Output of a DFT surrogate:

With ML-r²SCAN, we obtain for a-TiAlSiOx (Ti:Al:Si = 63:30:7) (remark: a learned potential made the glass) a ΔE_form of -2.94 eV per atom.
With ML-r²SCAN, we obtain for AlCe2CsN4 [Cmcm] an electron effective mass m* of 10.0 mₑ.